Properties predicted by machine learning for materials that may not exist (not simulated directly):

[ML-r²SCAN+rVV10] Ru2Si (001) [Pnma] covered by aluminum antimonide (110) [F-43m], coincidence cell 2 (remark: this method failed a lab check): separation work = 2.38 J/m2